Estimates from a network trained on simulations.

Hf$_{8}$NiIrRu$_{6}$ (Pmmm, #47) by ML-r2SCAN meta-GGA -> bare intraband plasma frequency ħω_p 3.63 eV
Pd$_{5}$CuGe (P6/mmm, #191) by ML-r2SCAN meta-GGA -> bare intraband plasma frequency ħω_p 4.91 eV